compound  functional  remark  Ec − EF at the interface [eV]
ML SnSe2/Ti3C2Cl2 interface  ML-r²SCAN+rVV10 with HSE06 band edges  this method failed a lab check  0.19
monolayer MoSe2 on Pt3Sn(111)  ML-r²SCAN+rVV10 with HSE06 band edges  this method failed a lab check  0.82
ML PtTe2/TiTe2 interface  ML-r²SCAN+rVV10 with HSE06 band edges  this method failed a lab check  0.84
monolayer PbI2 on Pb(100)  ML-r²SCAN+rVV10 with HSE06 band edges  this method failed a lab check  -0.24
ML BiOBr/VSe2 interface  ML-r²SCAN+rVV10 with HSE06 band edges  this method failed a lab check  0.34
ML SnO/Pd(110) interface  ML-r²SCAN+rVV10 with HSE06 band edges  this method failed a lab check  2.19
ML HfS2/Ti2CCl2 interface  ML-r²SCAN+rVV10 with HSE06 band edges  this method failed a lab check  0.25
ML GaS/Ir(111) interface  ML-r²SCAN+rVV10 with HSE06 band edges  this method failed a lab check  0.92
ML phosphorene/Rh(111) interface  ML-r²SCAN+rVV10 with HSE06 band edges  this method failed a lab check  0.48
ML α-In2Se3 (octahedral In down)/TaSe2 interface  ML-r²SCAN+rVV10 with HSE06 band edges  this method failed a lab check  0.25
monolayer ZrS3 on Cu3Au(111)  ML-r²SCAN+rVV10 with HSE06 band edges  this method failed a lab check  0.12
ML WSi2N4/Zr(10-10) interface  ML-r²SCAN+rVV10 with HSE06 band edges  this method failed a lab check  0.23